Au$_{2}$Rh$_{2}$IrIn$_{6}$ in #123 by ML-r2SCAN meta-GGA → sunlight absorbed by an opaque piece 36.2 %
BaSrZn2O2Se2 in P3m1, Zn vacancy, in the growth that favours it most by ML-r²SCAN with HSE06 band edges (remark: further charges may be stable) → formation energy with Fermi level at valence band top (charge +1) 2.46 eV
Ir (111) coating on IrSi (011) by ML-r²SCAN+rVV10 (remark: this method failed a lab check) → contact angle 70 degrees
sodium ferrite in #194, (10-11) face by ML-r²SCAN+U → estimated gap at face 1.92 eV
film of PbTe (100) on ZrAl$_{3}$ (001) by ML-r²SCAN+rVV10 → shortest distance across 2.85 Å
RbBiO$_{2}$ in #194, at T = 300 K by ML-r2SCAN meta-GGA → lattice thermal conductivity (c) 2.41 W/(m K)
LaAlTeCl4 in I-4 by ML-r²SCAN + spin-orbit coupling → conduction spin splitting 3.5 meV
HgCdSe$_{2}$ in #33, at T = 300 K by ML-r²SCAN+rVV10 → heat capacity weighted anharmonic linewidth percent of frequency 7.03
LiCl in F-43m by ML-r2SCAN meta-GGA → largest thickness coupling k2 4.54 %
Ba$_{2}$Co$_{9}$Pt$_{7}$C$_{9}$ in #2 by ML-r2SCAN meta-GGA → elastic constant (C12) 114 GPa
Cs$_{2}$Na$_{2}$CeO$_{4}$ in #12, at T = 300 K by ML-r2SCAN meta-GGA → lattice thermal diffusivity 1.29 mm²/s
SrMo2O2(Ca2O7)2 in P21/c, (100) surface by ML-r²SCAN+U → tensile surface stress averaged over directions 0.44 N/m
LiV$_{2}$O$_{4}$ in #74 by ML-r²SCAN+U → magnetisation 0.469 T
Co$_{2}$RaGa$_{5}$ in #194 by ML-r²SCAN+rVV10 → largest atomic moment 0.67 μB
LaRh2Ge2 in I4/mmm by ML-r2SCAN meta-GGA → elastic constant (C13) 84 GPa
Ag$_{2}$Au$_{2}$ZrS$_{4}$ in #12 by ML-r2SCAN meta-GGA → elastic constant (C11) 77 GPa